Task: estimate the ML-r2SCAN meta-GGA result for Ag<sub>2</sub>NiTi<sub>2</sub>S<sub>6</sub> in P-31m.
Answer: hole mass 0.6 m_e

Q: What does ML-r2SCAN+U+rVV10 give for W<sub>6</sub>PCl<sub>17</sub> in C2?
A: The hole mass is 14 m_e.